Task: estimate the ML-r2SCAN result for Zn$_{9}$Co$_{3}$Sc in C2/m, #12.
Answer: bulk over shear modulus 2.26

Q: What does ML-r2SCAN give for GaCu$_{4}$Ge$_{3}$ in Cm, #8?
A: The bulk over shear modulus is 2.88.

Task: estimate the ML-r2SCAN result for Hf3Co4Zn in R-3m.
Answer: bulk over shear modulus 1.91

Q: What does ML-r2SCAN give for Fe3Ni9Ge28Pt15 in I422?
A: The bulk over shear modulus is 2.63.

Task: estimate the ML-r2SCAN result for Lu3Sc3Al2TeO in Pm-3m.
Answer: bulk over shear modulus 1.51

Task: estimate the ML-r2SCAN result for ZnCo$_{2}$Sc$_{3}$ in P4/mmm, #123.
Answer: bulk over shear modulus 1.53

Task: estimate the ML-r2SCAN result for Tc2FeSi in Fm-3m.
Answer: bulk over shear modulus 2.21

Q: What does ML-r2SCAN give for Sc$_{2}$BRh$_{3}$ in Cmmm, #65?
A: The bulk over shear modulus is 2.42.

Q: What does ML-r2SCAN give for La$_{2}$Y$_{4}$Al$_{12}$PRh$_{2}$ in Im$\bar{3}$m, #229?
A: The bulk over shear modulus is 1.47.

Q: What does ML-r2SCAN give for Al$_{5}$CuRu$_{4}$ in P4/mmm, #123?
A: The bulk over shear modulus is 1.81.

Q: What does ML-r2SCAN give for Zn$_{2}$Pt$_{7}$Sr$_{3}$ in R$\bar{3}$m, #166?
A: The bulk over shear modulus is 2.41.

Task: estimate the ML-r2SCAN result for Cu4In3 in R-3.
Answer: bulk over shear modulus 3.07

Task: estimate the ML-r2SCAN result for Rh$_{4}$Pd$_{7}$Cu$_{8}$Ti in Cmcm, #63.
Answer: bulk over shear modulus 3.06

Task: estimate the ML-r2SCAN result for Ga$_{4}$Ca$_{3}$Sb$_{2}$ in C2/m, #12.
Answer: bulk over shear modulus 1.51

Task: estimate the ML-r2SCAN result for V$_{4}$SiGe$_{3}$ in P6$_{3}$/mmc, #194.
Answer: bulk over shear modulus 1.37

Task: estimate the ML-r2SCAN result for Bi$_{3}$ZnTi$_{2}$ in P$\bar{4}$m2, #115.
Answer: bulk over shear modulus 1.76

Task: estimate the ML-r2SCAN result for YNiP in P63/mmc.
Answer: bulk over shear modulus 1.89

Q: What does ML-r2SCAN give for KGe$_{6}$As$_{6}$ in C2/m, #12?
A: The bulk over shear modulus is 1.69.

Q: What does ML-r2SCAN give for Ni$_{2}$SrTe$_{4}$ in P2$_{1}$/m, #11?
A: The bulk over shear modulus is 2.43.

Task: estimate the ML-r2SCAN result for Zr4Co3Ir in Pmmm.
Answer: bulk over shear modulus 2.25

Q: What does ML-r2SCAN give for Ga$_{4}$Ru$_{2}$Sc$_{3}$ in Pmm2, #25?
A: The bulk over shear modulus is 2.20.

Q: What does ML-r2SCAN give for Ni$_{2}$In$_{12}$Sc$_{3}$Sr$_{10}$ in C2/m, #12?
A: The bulk over shear modulus is 1.71.

Task: estimate the ML-r2SCAN result for FeCd$_{2}$AgO$_{4}$ in I$\bar{4}$2m, #121.
Answer: bulk over shear modulus 6.74

Task: estimate the ML-r²SCAN+rVV10 result for Mn2PdBi4Se12 in C2/m.
Answer: bulk over shear modulus 2.38